## MgCdTeS (space group P3m1, trigonal)
ML-r2SCAN+rVV10 results
effective mass (holes): 0.69 m_e